Machine-learning estimates, not calculations

{"formula": "ordered zinc-blende GeSi", "sg": "F-43m", "case": "S_i migration, charge state -2", "xc": "surrogate DFT (r2SCAN)", "migration barrier [eV]": 1.19}
{"formula": "C", "sg": "Fd-3m", "case": "H migration by the vacancy mechanism, diamond-cubic, on C's site, paired with a vacancy of C, charge -2", "xc": "ML-predicted DFT (r2SCAN)", "migration barrier [eV]": 4.18}
{"formula": "AlAs", "case": "Mo_i migration, charge state +1", "xc": "surrogate hybrid DFT (HSE06)", "migration barrier [eV]": 1.6}
{"formula": "Si", "case": "Re_i migration, charge state +2", "xc": "ML-DFT (r2SCAN)", "migration barrier [eV]": 1.45}
{"formula": "rhombohedral AlLaO3", "sg": "R-3c", "case": "Co_i migration, charge state 0", "xc": "surrogate DFT (r2SCAN)", "migration barrier [eV]": 1.44}
{"formula": "zircon-type HfO4Si", "sg": "I41/amd", "case": "C_i migration, charge state +2", "xc": "ML-predicted DFT (r2SCAN)", "migration barrier [eV]": 1.85}
{"formula": "β-N4Si3", "sg": "P63/m", "case": "Cr_i migration, charge state 0", "xc": "ML-predicted DFT (r2SCAN)", "migration barrier [eV]": 0.43}
{"formula": "bulk 2H-Se2W", "sg": "P63/mmc", "case": "Fe_i migration, charge state +2", "xc": "ML-predicted DFT (r2SCAN)", "migration barrier [eV]": 0.98}
{"formula": "orthorhombic F3Y", "sg": "Pnma", "case": "S_i migration, charge state +2", "xc": "estimated DFT (r2SCAN)", "migration barrier [eV]": 1.26}
{"formula": "monoclinic HfO2", "sg": "P21/c", "case": "Ni_i migration, charge state +3", "xc": "ML-predicted hybrid DFT (HSE06)", "migration barrier [eV]": 3.63}
{"formula": "rhombohedral LiO3Ta", "sg": "R3c", "case": "diffusion of the S_O-V_O complex, charge state +2", "xc": "estimated hybrid DFT (HSE06)", "migration barrier [eV]": 2.08}
{"formula": "Y2O3", "sg": "Ia-3", "case": "P migration by the interstitial mechanism, bixbyite, charge -1", "xc": "surrogate DFT (r2SCAN)", "migration barrier [eV]": 1.34}
{"formula": "YOF", "sg": "R-3m", "case": "Sn migration by the interstitial mechanism, rhombohedral, charge +2", "xc": "surrogate hybrid DFT (HSE06)", "migration barrier [eV]": 1.92}
{"formula": "ordered ferroelectric HfO4Zr", "sg": "Pc", "case": "Ba_i migration, charge state +2", "xc": "ML-predicted hybrid DFT (HSE06)", "migration barrier [eV]": 1.89}
{"formula": "GaSb", "case": "Mo_i migration, charge state +2", "xc": "surrogate hybrid DFT (HSE06)", "migration barrier [eV]": 1.09}
{"formula": "Y3Al5O12", "sg": "Ia-3d", "case": "Fe migration by the interstitial mechanism, garnet, charge +1", "xc": "surrogate DFT (r2SCAN)", "migration barrier [eV]": 0.51}
{"formula": "WC-type tantalum nitride", "case": "vacancy-mediated Ag diffusion on the N sublattice", "xc": "ML-DFT (r2SCAN)", "migration barrier [eV]": 4.85}
{"formula": "hcp Co", "sg": "P63/mmc", "case": "diffusion of the Hf_Co-V_Co complex", "xc": "estimated DFT (r2SCAN)", "migration barrier [eV]": 1.02}
{"formula": "AlN", "sg": "P63mc", "case": "Mg migration by the interstitial mechanism, wurtzite, charge 0", "xc": "surrogate hybrid DFT (HSE06)", "migration barrier [eV]": 1.32}
{"formula": "MgO", "case": "Al_i migration, charge state -1", "xc": "ML-DFT (r2SCAN)", "migration barrier [eV]": 1.24}
{"formula": "TeZn", "case": "Mn_i migration, charge state +1", "xc": "ML-DFT (r2SCAN)", "migration barrier [eV]": 0.47}
{"formula": "bulk 2H-S2W", "sg": "P63/mmc", "case": "Nb_i migration, charge state +3", "xc": "ML-predicted hybrid DFT (HSE06)", "migration barrier [eV]": 1.56}
{"formula": "InP", "sg": "F-43m", "case": "Ni migration by the interstitial mechanism, zinc-blende, charge +1", "xc": "surrogate hybrid DFT (HSE06)", "migration barrier [eV]": 0.47}
{"formula": "θ-Al2O3", "sg": "C2/m", "case": "C_i migration, charge state 0", "xc": "ML-hybrid DFT (HSE06)", "migration barrier [eV]": 1.46}
{"formula": "rutile O2Ti", "sg": "P42/mnm", "case": "diffusion of the Ba_Ti-V_Ti complex, charge state -6", "xc": "ML-predicted DFT (r2SCAN)", "migration barrier [eV]": 2.18}
{"formula": "zinc-blende AsB", "sg": "F-43m", "case": "diffusion of the Sr_B-V_B complex, charge state -4", "xc": "ML-estimated hybrid DFT (HSE06)", "migration barrier [eV]": 4.04}
{"formula": "Ge", "case": "Co_i migration, charge state +2", "xc": "ML-DFT (r2SCAN)", "migration barrier [eV]": 0.4}
{"formula": "4H-CSi", "sg": "P63mc", "case": "Ta_i migration, charge state +1", "xc": "ML-predicted DFT (r2SCAN)", "migration barrier [eV]": 2.4}
{"formula": "ZnO", "sg": "P63mc", "case": "Ti migration by the interstitial mechanism, wurtzite, charge +2", "xc": "ML-predicted DFT (r2SCAN)", "migration barrier [eV]": 1.13}
{"formula": "monoclinic O2Zr", "sg": "P21/c", "case": "Na_i migration, charge state +1", "xc": "estimated DFT (r2SCAN)", "migration barrier [eV]": 2.34}
{"formula": "zinc-blende BN", "sg": "F-43m", "case": "La_i migration, charge state +3", "xc": "estimated hybrid DFT (HSE06)", "migration barrier [eV]": 3.07}
{"formula": "La2O3", "sg": "P-3m1", "case": "P migration by the vacancy mechanism, hexagonal, on O's site, paired with a vacancy of O, charge +1", "xc": "ML-estimated hybrid DFT (HSE06)", "migration barrier [eV]": 1.7}